HgLuAuO3 [Cmcm] / ML-r2SCAN shifted to the HSE06 gap + SOC / coefficient of direct absorption for 589 nm light: 0.1 per μm
CaAgCuGa2 [I-4m2] / ML-r2SCAN meta-GGA / reflectance at the local minimum of the reflection spectrum: 49.7 %